| Formula | Space group | Theory | 33 component of the elastic stiffness tensor in Voigt notation [GPa] |
|---|---|---|---|
| orthorhombic BaCo2SbN | #63 | ML-DFT-r2SCAN | 127 |
| orthorhombic Y-Mg-Zn compound Y24MgZn2 | #69 | ML-DFT-r2SCAN | 65 |
| Mn6Ge2CSe | P-4m2 | ML-DFT-r2SCAN | 123 |
| Ag2GaBSe4 | I-4 | ML-DFT-r2SCAN | 79 |